La3Sc6Ga2Cu18 (P-4m2) by ML-r²SCAN -> bulk elastic modulus 95 GPa
RbZn2(BO3)Cl2 (R32), S on Cl's site by ML-HSE06 (remark: further charges may be stable) -> charge-state transition level (-/0) referenced to the VBM 3.03 eV
TiAl(101) in contact with YAlO3(010) by ML-r2SCAN+rVV10 with HSE06 band edges -> Schottky barrier height for electrons 3.35 eV
triclinic CuCoV2O7 (copper cobalt vanadium oxide) (P1, triclinic) by ML-r2SCAN+U -> shear modulus G 36.3 GPa
monoclinic ZnHo2TeO6 (C2/c, monoclinic), (110) surface, from the bulk band edges by ML-HSE06 (remark: 4f levels left out) -> IP 6.17 eV
triclinic Sr2CaCr4O14 (strontium calcium chromium oxide) (P-1, triclinic) by ML-r2SCAN+U -> average electron effective mass 9.3 m_e
Ta impurity in Ti at T = 800 K by ML-r²SCAN -> ΔG_seg at grain boundaries -0.21 eV
γ′-Cu3Al(001)/trigonal La2O3(0001) interface by ML-r2SCAN+rVV10 with HSE06 band edges (remark: this method failed a lab check) -> Schottky barrier height for electrons 1.96 eV